Estimates for ideal, clean interfaces

compound  functional  remark  result
Cmcm SrSn(010) on C2/m MgMoO4(110)  ML-r2SCAN+rVV10  this method failed a lab check: work of separation  work of separation per unit area 0.57 J/m²
Zn(0001) on a KBr(110) substrate  ML-r2SCAN+rVV10  this method failed a lab check: a work of adhesion's change between two substrates  interface separation energy 0.33 J/m²
C15 ZrW2(111) on cubic Ir(100)  ML-r2SCAN+rVV10  -  work of separation per unit area 6.86 J/m²
orthorhombic V6Si5(011) on hexagonal Sr3GaN3(10-11)  ML-r2SCAN+rVV10  this method failed a lab check: work of separation  work of separation per unit area 2.24 J/m²
Fm-3m InTe(111) on Fm-3m YH2(110)  ML-r2SCAN+rVV10  -  work of separation per unit area 1.48 J/m²
hexagonal CuS(0001) on fcc Co(100)  ML-r2SCAN+rVV10  -  work of separation per unit area 3.2 J/m²
fcc Ni(111) on trigonal Li2CeP2(0001)  ML-r2SCAN+rVV10  this method failed a lab check: work of separation  work of separation per unit area 2.08 J/m²
R-3c Zr3O(11-23) on Fm-3m Al(110)  ML-r2SCAN+rVV10  -  work of separation per unit area 2.87 J/m²
Pt(001) on a graphite-type C(0001) substrate  ML-r2SCAN+rVV10  this method failed its lab check  interface separation energy 0.55 J/m²
FeB-type ZrGe(010) on cubic YN(100)  ML-r2SCAN+rVV10  this method failed a lab check: work of separation  work of separation per unit area 1.69 J/m²
monoclinic YTaO4(001) on rhombohedral ZnPtF6(01-12)  ML-r2SCAN+rVV10  -  work of separation per unit area 1.08 J/m²
Cu(001) on ThO2(110) (fluorite structure)  ML-r2SCAN+rVV10  this method failed a lab check: a work of adhesion's change between two substrates  interface separation energy 1.03 J/m²
orthorhombic Y3Ge5(011) on rhombohedral Ni3S2(10-11)  ML-r2SCAN+rVV10  -  work of separation per unit area 1.65 J/m²
Ni(111) on a CaO(001) substrate  ML-r2SCAN+rVV10  this method failed a lab check: a work of adhesion's change between two substrates  interface separation energy 1.07 J/m²
hexagonal LaCu2(0001) on orthorhombic FeAl6(001)  ML-r2SCAN+rVV10  -  work of separation per unit area 3.13 J/m²
P21212 Pd7Se4(010) on Pm-3m CoAl(111)  ML-r2SCAN+rVV10  -  work of separation per unit area 3.53 J/m²